Machine-learning estimates, not calculations

Task: estimate the ML-predicted HSE06 result for the complex formed by a substitutional Lu impurity at the Hf site and a N interstitial in baddeleyite-type hafnium oxide (remark: shallow levels aren't counted).
Answer: (1-/2-) double acceptor level above the valence band 2.87 eV

Task: estimate the ML-HSE06 result for the complex formed by a substitutional Cl impurity at the N site and a Na interstitial in aluminum nitride (AlN) (remark: shallow levels aren't counted).
Answer: (1+/0) donor level above the valence band 5.45 eV

Q: What does ML-predicted HSE06 give for the complex formed by P on a lattice site and a H interstitial in silicon (Si) (remark: shallow levels aren't counted)?
A: The (2+/0) transition level above the valence band is 0.08 eV.

Task: estimate the ML-estimated HSE06 result for the complex formed by a substitutional N impurity at the O site and a substitutional P impurity at the Ga site in beta-gallium oxide (remark: shallow levels aren't counted).
Answer: (3+/2+) triple donor level above the valence band 0.83 eV

Q: What does ML-predicted HSE06 give for the complex formed by a substitutional Ga impurity at the Al site and a substitutional Ge impurity at the Al site in θ-alumina (C2/m, No. 12) (remark: shallow levels aren't counted)?
A: The (1+/1-) transition level above the valence band is 5.19 eV.

Q: What does estimated HSE06 give for Zr on Y's site next to interstitial Ni in cubic Y2O3 (Ia-3) (remark: shallow levels aren't counted)?
A: The (0/1-) acceptor level above the valence band is 5.13 eV.

Q: What does ML-predicted HSE06 give for the complex formed by a substitutional C impurity at the N site and a substitutional Ga impurity at the N site in h-boron nitride (P6₃/mmc, No. 194) (remark: shallow levels aren't counted)?
A: The (2-/3-) triple acceptor level above the valence band is 5.46 eV.

Task: estimate the ML-predicted HSE06 result for the complex formed by a Cr interstitial and a Cu interstitial in alpha-quartz silica (P3₂21, No. 154) (remark: shallow levels aren't counted).
Answer: (1+/0) donor level above the valence band 5.39 eV

Task: estimate the ML-predicted HSE06 result for the complex formed by Ca on a lattice site and vanadium on a lattice site in cubic diamond (carbon) (remark: shallow levels aren't counted).
Answer: (1+/0) donor level above the valence band 2.32 eV

Task: estimate the estimated HSE06 result for the complex formed by a substitutional Fe impurity at the In site and a substitutional Ti impurity at the Zn site in IGZO (InGaZnO₄) (P2/m, No. 10) (ordered alloy) (remark: shallow levels aren't counted).
Answer: (2+/1+) double donor level above the valence band 1.87 eV

Q: What does surrogate HSE06 give for the complex formed by a substitutional Mg impurity at the Hf site and a H interstitial in ordered Hf₀.₅Zr₀.₅O₂ (Pc, No. 7) (ordered alloy) (remark: shallow levels aren't counted)?
A: The (1+/1-) transition level above the valence band is 0.94 eV.

Q: What does surrogate HSE06 give for the complex formed by a substitutional As impurity at the Ga site and a F interstitial in gallium nitride (GaN) (remark: shallow levels aren't counted)?
A: The (1+/1-) transition level above the valence band is 2.81 eV.